Surrogate-model predictions

Compound & Method & Remark & Interfacial work of separation [J m⁻²] \\
\hline
thallium(0001)/tantalum hemicarbide (01−12) interface & estimated r²SCAN+rVV10 & this method has passed no lab check, and failed one on pairs that react & 2.09 \\
bcc molybdenum(110) grown on monoclinic bismuth disulfide (10-1) & estimated r²SCAN+rVV10 & this method failed a lab check: work of separation & 2.96 \\
D03 triiron silicide (110) grown on hexagonal Zr5Ge3(10-10) & estimated r²SCAN+rVV10 & - & 3.61 \\
orthorhombic Ti3B4(001) grown on rhombohedral RbDyO2(10-11) & estimated r²SCAN+rVV10 & this method failed a lab check: work of separation & 1.16 \\
fcc gold(110) grown on spinel zinc chromite (110) & estimated r²SCAN+rVV10 & this method failed a lab check: work of separation & 1.21 \\
CuZn(110) on RhSi(001) (FeSi structure) & estimated r²SCAN+rVV10 & this method has passed no lab check, and failed one on pairs that react & 2.62 \\
Im-3m Cr(100) on P63/mmc Pr(0001) & estimated r²SCAN+rVV10 & - & 2.31 \\
Fd-3m Ge(100) on P4/nmm LaOCl(001) & estimated r²SCAN+rVV10 & - & 0.4 \\
cubic TiW(110) [bcc (110)] grown on orthorhombic indium oxyfluoride (011) & estimated r²SCAN+rVV10 & this method failed a lab check: work of separation & 3.31 \\
cubic zirconium carbide (100) grown on tin selenide (100) (Pnma) & estimated r²SCAN+rVV10 & this method failed a lab check: work of separation & 0.73 \\
antiperovskite Ti3AlN(110) grown on 2H-AgAlO2(10-10) & estimated r²SCAN+rVV10 & this method failed a lab check: work of separation & 3.39 \\
trigonal titanium diselenide (0001) grown on orthorhombic dimolybdenum carbide (101) & estimated r²SCAN+rVV10 & - & 2.07 \\
P-3m1 SrZn2As2(0001) on R-3m Sb2Te2Se(0001) & estimated r²SCAN+rVV10 & - & 0.49 \\
body-centered tetragonal indium(101) grown on orthorhombic nickel monosilicide (001) & estimated r²SCAN+rVV10 & - & 1.67 \\
orthorhombic Rb2P3(111) grown on cubic carbon(111) & estimated r²SCAN+rVV10 & - & 1.6 \\
orthorhombic YGe3(010) grown on zinc-blende zinc telluride (100) & estimated r²SCAN+rVV10 & this method failed a lab check: work of separation & 1.57 \\